Q: What does ML-r2SCAN give for hexagonal MnSi2 (space group P6_422, No. 181)?
A: The αV/3 at 300 K is 9.1 ppm/°C.

Task: estimate the ML-r²SCAN, quasi-harmonic to first order result for Li2YGe2 (space group I4/mmm).
Answer: average linear CTE at 300 K (r2SCAN) 18.6 ppm/°C

Task: estimate the ML-r²SCAN+rVV10 result for monoclinic Cu4Sc3YSe8 (space group P2_1/c, No. 14).
Answer: αV/3 at 300 K 12.8 ppm/°C

Q: What does ML-r²SCAN, quasi-harmonic to first order give for tetragonal Nd12Co9Sn2Ge3Pd2 (space group I-4, No. 82)?
A: The average linear CTE at 300 K (r2SCAN) is 12.0 ppm/°C.

Q: What does ML-r2SCAN give for cubic AlIn7P8 (space group F-43m, No. 216)?
A: The αV/3 at 300 K is 4.8 ppm/°C.

Task: estimate the ML-r²SCAN+rVV10 result for triclinic Al8Mg3Si3P14 (space group P-1, No. 2).
Answer: αV/3 at 300 K 3.8 ppm/°C

Task: estimate the ML-r²SCAN, quasi-harmonic to first order result for layered perovskite Nb2Ca2O7 (space group P2_1, No. 4).
Answer: average linear CTE at 300 K (r2SCAN) 10.3 ppm/°C

Task: estimate the ML-r²SCAN, quasi-harmonic to first order result for orthorhombic Ga3Rh5Ge2 (space group Cmcm, No. 63).
Answer: average linear CTE at 300 K (r2SCAN) 11.2 ppm/°C

Q: What does ML-r²SCAN, quasi-harmonic to first order give for orthorhombic AgSr (space group Cmcm, No. 63)?
A: The average linear CTE at 300 K (r2SCAN) is 19.2 ppm/°C.

Q: What does ML-r²SCAN+rVV10, quasi-harmonic to first order give for tetragonal HgRu2Y3 (space group P4/mmm, No. 123)?
A: The average linear CTE at 300 K (r2SCAN) is 9.6 ppm/°C.

Q: What does ML-r2SCAN give for tetragonal Hg3Al2Li2Rb6S10 (space group P-42c, No. 112)?
A: The αV/3 at 300 K is 24.6 ppm/°C.

Task: estimate the ML-r2SCAN result for monoclinic ZnHgTe2 (space group Cm, No. 8).
Answer: αV/3 at 300 K 7.2 ppm/°C

Task: estimate the ML-r²SCAN, quasi-harmonic to first order result for tetragonal BeCN2 (space group I-42d, No. 122).
Answer: average linear CTE at 300 K (r2SCAN) 5.3 ppm/°C

Task: estimate the ML-r2SCAN result for monoclinic Zn2Si2As3P (space group C2, No. 5).
Answer: αV/3 at 300 K 6.1 ppm/°C

Q: What does ML-r²SCAN, quasi-harmonic to first order give for YTe (space group Fm-3m)?
A: The average linear CTE at 300 K (r2SCAN) is 15.1 ppm/°C.

Task: estimate the ML-r²SCAN, quasi-harmonic to first order result for Nb2Al (space group P42/mnm).
Answer: average linear CTE at 300 K (r2SCAN) 6.5 ppm/°C

Q: What does ML-r²SCAN, quasi-harmonic to first order give for NaN (space group Pnma)?
A: The average linear CTE at 300 K (r2SCAN) is 30.9 ppm/°C.

Task: estimate the ML-r2SCAN result for tetragonal AlPt5Mg (space group P4/mmm, No. 123).
Answer: αV/3 at 300 K 9.9 ppm/°C

Task: estimate the ML-r²SCAN, quasi-harmonic to first order result for SrCdFeNi (space group R-3m).
Answer: average linear CTE at 300 K (r2SCAN) 15.7 ppm/°C

Task: estimate the ML-r2SCAN result for Ti2AuAs (space group P63/mmc).
Answer: αV/3 at 300 K 10.9 ppm/°C

Q: What does ML-r²SCAN+rVV10, quasi-harmonic to first order give for tetragonal SrFrAs (space group P4/nmm, No. 129)?
A: The average linear CTE at 300 K (r2SCAN) is 18.3 ppm/°C.

Task: estimate the ML-r²SCAN, quasi-harmonic to first order result for monoclinic Ti5Zr6Hf4N20 (space group Pm, No. 6).
Answer: average linear CTE at 300 K (r2SCAN) 7.9 ppm/°C

Q: What does ML-r2SCAN give for trigonal Nb6Ag3O11 (space group P-3m1, No. 164)?
A: The αV/3 at 300 K is 5.9 ppm/°C.

Task: estimate the ML-r²SCAN, quasi-harmonic to first order result for hexagonal Pt2CoMn (space group P-6, No. 174).
Answer: average linear CTE at 300 K (r2SCAN) 11.6 ppm/°C